Machine-learning estimates, not calculations

crystal; method; remark; ideal work of separation (W_sep) [J m-2]
NbSb2(10-1) (C2/m)/Au(100) (Fm-3m) stack; ML-estimated r2SCAN+rVV10; -; 1.5
SrRuO3(100) (Pnma)/BaTiO3(110) (P4mm) stack; ML-estimated r2SCAN+rVV10; this method failed a lab check: work of separation; 3.2
CoSi2(110) (Fm-3m)/CaTiO3(100) (Pnma) stack; ML-estimated r2SCAN+rVV10; this method failed a lab check: work of separation; 1.9
R-3m Cs2O(0001) on I4/mcm KInTe2(100); ML-estimated r2SCAN+rVV10; -; 0.3
YH2(110) (Fm-3m)/ZrCoBi(110) (F-43m) stack; ML-estimated r2SCAN+rVV10; this method failed a lab check: work of separation; 1.7
NbO(100) (Pm-3m)/Ra(110) (Im-3m) stack; ML-estimated r2SCAN+rVV10; -; 1.5
CoF2(110) (P4_2/mnm)/CdTe(110) (F-43m) stack; ML-estimated r2SCAN+rVV10; -; 0.7
MnPd(110) (P4/mmm)/CaTe(100) (Fm-3m) stack; ML-estimated r2SCAN+rVV10; this method failed a lab check: work of separation; 1.1